The numbers that follow are not calculations or measurements: all are machine-learned estimates of what the specified method would give. Some random noise has been added.

This section concerns the interface between Al(111) and B-ended ZrB2(0001) (aluminium diboride structure) containing an amount of Cl equivalent to 1/3 ML (remark: this method has passed no lab check, and failed one on pairs that react), whose relaxed separation work in ML-r2SCAN+rVV10 is 2.2 J/m2.
As for a film of Rh(001) on bixbyite-type In2O3(110) with Cl at 3/4 monolayer coverage at the interface (remark: not checked against measurements), the relaxed work of adhesion with ML-r2SCAN comes out at 0.0 J/m².
For the segregation energy (minimum dopant energy over interface sites minus its energy within the semiconductor) of a substitutional Sb atom at the buried interface of NbGe2-covered Si(001) (remark: an idealized interface), ML-r2SCAN yields about -0.9 eV.
Estimated separation energy per unit area (after relaxation, impurity kept on the side that minimizes the energy) for ZrO2(001) (baddeleyite structure) covered first with N at a dose of 3.0e14 cm^-2 and then with In(101) (remark: this method failed a lab check: a work of adhesion's change between two substrates) (ML-r2SCAN+rVV10): 0.85 J/m².
The ML-HSE06 data give the trap binding energy (last interstitial only, all species neutral, positive if trapped) for the defect in Si made by adding a single Sc interstitial to a single Se3V defect as 2.0 eV.
In the ML-r2SCAN+rVV10 description of the Ta(110)-on-Ti-ended Mn5Si3-type Ti5Si3(0001) interface carrying 0.89 ML of C (remark: this method has passed no lab check, and failed one on pairs that react), the relaxed separation energy per unit area is about 4.20 J/m2.
The ML-HSE06 result for the binding energy (separated minus paired, all defects neutral) of zinc-blende ZnS containing Li at an interstitial site and Sb occupying one S site as nearest neighbours is about 2.62 eV.
